Estimated by a model fitted to DFT

monoclinic ZrO2 [P21/c], N substituting for O paired with B at a site normally held by Zr at nearest-neighbour distance | ML-estimated HSE06 | binding energy (positive if they attract) (between neutral defects): 2.54 eV
rutile GeO2, one Zr atom in place of a host Ge atom immediately neighbouring one Cd atom in place of a host Ge atom | ML-HSE06 | binding energy (positive if they attract) (Fermi level at mid-gap): 0.15 eV
β-Si3N4 [P63/m], N on Si's site next to Na on Si's site | estimated HSE06 | fixed-charge binding energy (q = 0): 2.62 eV
InGaZnO4 [P2/m], one Nb atom in place of a host In atom adjacent to a single S atom replacing O, an ordered alloy | surrogate HSE06 | fixed-charge binding energy for Nb_In(+2) + S_O(+4) → Nb_In–S_O(+6): -1.68 eV
bulk 2H-MoS2, single Te atom replacing S and the Zn-on-Mo substitution side by side | ML-HSE06 | binding energy (positive if they attract) (Te_S(0) + Zn_Mo(-3) → Te_S–Zn_Mo(-3)): 0.29 eV
Si-I, Zn_Si substitution beside Ag substituting for Si | surrogate HSE06 | complex binding energy for total charge 0: 1.8 eV
polar orthorhombic HfO2, nearest-neighbour pair of F on the O sublattice and the Ni_i defect | estimated HSE06 | stabilization energy of the pair in F_O(+1) + Ni_i(-2) → F_O–Ni_i(-1): 0.88 eV
ZB GaAs, Mo in place of one Ga atom beside Ga in place of one As atom | surrogate HSE06 | binding energy (positive if they attract) (Ga_As(-1) + Mo_Ga(+1) → Ga_As–Mo_Ga(0)): 1.55 eV
litharge-type SnO, Sc_Sn substitutional defect as a nearest neighbour of Cl occupying one O site | ML-HSE06 | binding energy (positive if they attract) (Cl_O(+1) + Sc_Sn(-1) → Cl_O–Sc_Sn(0)): 0.47 eV
wurtzite GaN, substitutional Be on the Ga site next to Zr substituting for Ga | ML-estimated HSE06 | neutral binding energy: 3.39 eV
4H-SiC [P63mc], interstitial K immediately neighbouring N on the C sublattice | ML-HSE06 | binding energy of the complex formed via N_C(+1) + K_i(+1) → N_C–K_i(+2): -0.48 eV
antiferrodistortive SrTiO3, one Fe atom in an interstitial position next to the Cd_Sr substitutional defect | ML-estimated HSE06 | reaction energy gain for Cd_Sr(0) + Fe_i(+2) → Cd_Sr–Fe_i(+2): 0.41 eV
monoclinic Ga2O3, Te atom occupying an O site paired with Ti on the Ga site | surrogate HSE06 | binding energy (positive if they attract) (Te_O(+4) + Ti_Ga(+1) → Te_O–Ti_Ga(+5)): -0.94 eV
h-BN [P63/mmc], K on B's site next to a vacancy of N | surrogate HSE06 | reaction energy gain for K_B(-2) + v_N(+1) → K_B–v_N(-1): 6.41 eV
wurtzite BeO, In on Be's site next to a vacancy of Be | estimated HSE06 | binding energy (positive if they attract) (Fermi level at mid-gap): 1.84 eV
3C-GaP, In_Ga-Sc_Ga complex | estimated HSE06 | energy gain upon In_Ga(0) + Sc_Ga(0) → In_Ga–Sc_Ga(0): 0.01 eV
bixbyite Y2O3, Si-on-Y substitution as a nearest neighbour of the Mg_Y substitutional defect | ML-estimated HSE06 | binding energy (positive if they attract) (Mg_Y(-1) + Si_Y(+1) → Mg_Y–Si_Y(0)): 0.6 eV
B1 MgO, nearest-neighbour pair of the Be-on-Mg substitution and one In atom in place of a host Mg atom | ML-estimated HSE06 | stabilization energy of the pair in Be_Mg(0) + In_Mg(+1) → Be_Mg–In_Mg(+1): 0.19 eV
bixbyite In2O3, nearest-neighbour pair of Al substituting for In and the S_O substitutional defect | ML-predicted HSE06 | binding energy for E_F pinned at the host's own trapped hole's level: 0.85 eV
hexagonal La2O3 [P-3m1], nearest-neighbor pair of a vacant lanthanum site and lithium substituting for lanthanum | estimated HSE06 | binding energy (positive if they attract) (Li_La(0) + v_La(-1) → Li_La–v_La(-1)): 1.19 eV
Ge-I, 1NN complex of the K interstitial with Cu at an interstitial site | ML-HSE06 | Fermi-level-dependent binding energy at the conduction band's bottom: 0.02 eV
corundum (Al2O3), La on the Al sublattice paired with one Sn atom in place of a host Al atom at nearest-neighbour distance | surrogate HSE06 | stabilization energy of the pair in La_Al(+1) + Sn_Al(+1) → La_Al–Sn_Al(+2): -0.07 eV
HfZrO4 [Pc], complex of B on the Zr site and a C interstitial, an ordered alloy | ML-estimated HSE06 | binding energy (positive if they attract) (B_Zr(-1) + C_i(+4) → B_Zr–C_i(+3)): 3.4 eV
orthorhombic Si2N2O, 1NN complex of Ga at a site normally held by Si with a vacancy left by a missing O atom | ML-HSE06 | fixed-charge binding energy for Ga_Si(-1) + v_O(+2) → Ga_Si–v_O(+1): 2.48 eV